Rough figures, taken from calculations and perturbed at random

polar orthorhombic hafnium oxide (space group No. 29), Sn$_{i}$ diffusion, q=0 by approximate r²SCAN => [1 0 0] migration barrier 1.62 eV